Q: What does ML-r²SCAN + SOC give for AlBO₃ (No. 9)?
A: The r2SCAN band gap with spin-orbit coupling is 6.4 eV.

Task: estimate the ML-r²SCAN result for TeSe2N3Cl3 (Pm).
Answer: r²SCAN energy gap without spin-orbit interaction 1.6 eV

Q: What does ML-r²SCAN give for Zr₂NbGe (No. 123)?
A: The real part of the dielectric constant at a wavelength of 633 nm is 3.

Task: estimate the ML-r²SCAN result for CsCdScF6 (Imma).
Answer: me* along c 0.7 mₑ

Q: What does ML-r²SCAN give for YZnAl (P63/mmc)?
A: The reflectance at 650 nm is 52 %.

Q: What does ML-r²SCAN shifted to the HSE06 gap give for BaMg₃(P₂O₇)₂ (No. 14)?
A: The Abbe value is 84.

Q: What does ML-r²SCAN give for ordered YIn₂Si₀.₅Sn₁.₅ (No. 190)?
A: The reflectance at 550 nm is 70 %.

Task: estimate the ML-r²SCAN+rVV10 result for TiIrO4 (Pmmm).
Answer: volume per atom 10 Å³/atom